Machine-learning estimates, not calculations

{"formula": "LiTl(100) deposited on Ta3AlC2(0001)", "xc": "ML-estimated r2SCAN+rVV10", "work of separation [J/m²]": 2.41}
{"formula": "ZrNi3(10-10) deposited on Ga(111)", "xc": "ML-estimated r2SCAN+rVV10", "work of separation [J/m²]": 3.23}
{"formula": "W5Si3(110) deposited on Nb4O5(100)", "xc": "ML-estimated r2SCAN+rVV10", "work of separation [J/m²]": 3.76}
{"formula": "C2/m Nb6C5(11-1) on P21/m V2O5(001)", "xc": "ML-estimated r2SCAN+rVV10", "remark": "this method failed a lab check: work of separation", "work of separation [J/m²]": 2.96}
{"formula": "Fe(110)/Ti-terminated Ti2SC(0001) interface", "xc": "ML-estimated r2SCAN+rVV10", "remark": "this method has passed no lab check, and failed one on pairs that react", "work of separation [J/m²]": 4.56}
{"formula": "F-43m TiPtGe(110) on Cmcm Sr3Sn2O7(100)", "xc": "ML-estimated r2SCAN+rVV10", "work of separation [J/m²]": 1.56}
{"formula": "Zn(0001) deposited on V5Si3(100)", "xc": "ML-estimated r2SCAN+rVV10", "work of separation [J/m²]": 3.2}
{"formula": "Al(100) deposited on ZrW2(111)", "xc": "ML-estimated r2SCAN+rVV10", "work of separation [J/m²]": 4.74}
{"formula": "V3B2(110) deposited on SrF2(110)", "xc": "ML-estimated r2SCAN+rVV10", "remark": "this method failed a lab check: work of separation", "work of separation [J/m²]": 1.21}
{"formula": "Cu3Ge(001) deposited on bcc W(110)", "xc": "ML-estimated r2SCAN+rVV10", "work of separation [J/m²]": 3.65}
{"formula": "HoTl(100) deposited on InN(11-20)", "xc": "ML-estimated r2SCAN+rVV10", "remark": "this method failed a lab check: work of separation", "work of separation [J/m²]": 3.01}
{"formula": "Y3Ge5(011) deposited on CuAu3(100)", "xc": "ML-estimated r2SCAN+rVV10", "work of separation [J/m²]": 2.4}